Read every value below as a machine-learned estimate of what the stated method would give, not as a calculation or measurement. Some random noise has been added.

The short answer is that the ML-predicted HSE06 binding energy (neutral pair relative to its separate neutral parts, positive if bound) for a single F interstitial as a nearest neighbour of H substituting for O in GeO2 (P3121) is about 3.1 eV.
Modelling θ-Al2O3 containing a single vanadium interstitial and substitutional Re on the Al site as nearest neighbours with ML-predicted HSE06, one finds that the pair binding energy (energy of the isolated neutral defects minus that of the neutral pair) is 3.0 eV.
System: one Mo atom in an interstitial position immediately neighbouring the S_i defect in AlN (remark: all defects neutral); functional: ML-predicted HSE06; pairwise binding energy: 4.3 eV.
The pair binding strength (energy by which the neutral pair lies below its separate neutral constituents) obtained with ML-predicted HSE06 for Sc on the Al sublattice as a nearest neighbour of one N atom in place of a host As atom in zinc-blende AlAs is about 1.1 eV.
What does ML-predicted HSE06 give for the pair dissociation energy (energy needed to split the neutral pair into isolated neutral defects) of the 1NN complex of a single Ni interstitial with a vacancy left by a missing O atom in θ-Al2O3? 3.3 eV.
What does ML-predicted HSE06 give for the binding energy (separated minus paired, all defects neutral) of the 1NN complex of one Hf atom in an interstitial position with an interstitial Co atom in InP (F-43m)? about 1.3 eV.
The value we adopt for the ML-predicted HSE06 binding energy (energy released when two neutral defects form a neutral pair) of a pair of adjacent defects in bixbyite Sc2O3 comprising Na substituting for Sc and interstitial S is 2.1 eV.
The ML-predicted HSE06 functional places the pair stabilization energy (energy saved by combining two neutral defects into a neutral complex) for a single Mn interstitial paired with an interstitial Zr atom at nearest-neighbour distance in In2O3 at -0.51 eV.
The ML-predicted HSE06 pair binding strength (energy by which the neutral pair lies below its separate neutral constituents) for the 1NN complex of a single Ru interstitial with Bi on the N sublattice in wurtzite GaN is 1.21 eV.
For bixbyite In2O3 containing Hf at an interstitial site and Ga at a site normally held by In as nearest neighbours, the neutral binding energy (referenced to the two isolated neutral defects, positive if pairing is favoured) at the ML-predicted HSE06 level of theory is 0.18 eV.
Within ML-predicted HSE06, the defect binding energy (pair and separate parts all uncharged, positive means bound) for the Co-on-Ga substitution and interstitial Ag on neighbouring sites in wurtzite GaN comes to about 2.03 eV.
The ML-predicted HSE06 value of the pair dissociation energy (energy needed to split the neutral pair into isolated neutral defects) for Sc on the W sublattice as a nearest neighbour of the O_S substitutional defect in bulk 2H-WS2 is 1.04 eV.
For a system consisting of a vacancy left by a missing B atom and the Cd-on-B substitution in adjacent positions in the cubic BN lattice, the ML-predicted HSE06 association energy (energy released on pairing, with all species neutral) is about 2.4 eV.
The pairing energy (isolated neutral defects minus neutral pair, positive if bound) that ML-predicted HSE06 assigns to GaSb (F-43m) containing O substituting for Sb and interstitial Zn as nearest neighbours is 2.2 eV.
For the Co interstitial paired with substitutional Mo on the Zr site at nearest-neighbour distance in ZrO2 (P21/c), we find the ML-predicted HSE06 neutral-pair binding energy (positive when the pair is more stable than its separate neutral parts) to be 3.66 eV.
